{"compound": "Cs₆BeAtBr₇", "space_group": "R3c", "method": "ML-r²SCAN+rVV10", "estimated minimum direct band gap with spin-orbit coupling [eV]": 3.42}
{"compound": "C₁₀H₁₄Cl₄", "space_group": "P2₁", "method": "ML-HSE06 hybrid DFT", "estimated minimum direct band gap with spin-orbit coupling [eV]": 6.01}
{"compound": "WMoO6", "space_group": "R3m", "method": "ML-HSE06 hybrid DFT", "estimated minimum direct band gap with spin-orbit coupling [eV]": 3.54}
{"compound": "Ag2ZnBr4", "space_group": "Fd-3m", "method": "ML-r2SCAN meta-GGA", "estimated minimum direct band gap with spin-orbit coupling [eV]": 1.92}
{"compound": "Rb₄OI₂", "space_group": "I4/mmm", "method": "ML-GW (G0W0 from r²SCAN)", "estimated minimum direct band gap with spin-orbit coupling [eV]": 2.89}
{"compound": "PtP₂Se₆", "space_group": "C2", "method": "ML-HSE06 hybrid DFT", "estimated minimum direct band gap with spin-orbit coupling [eV]": 1.55}
{"compound": "barium aluminum tantalum oxide BaAl₄Ta₂O₁₂", "space_group": "Pbcn", "method": "ML-r2SCAN meta-GGA", "estimated minimum direct band gap with spin-orbit coupling [eV]": 4.70}
{"compound": "FrSnBi", "space_group": "Imm2", "method": "ML-HSE06 hybrid DFT", "estimated minimum direct band gap with spin-orbit coupling [eV]": 0.83}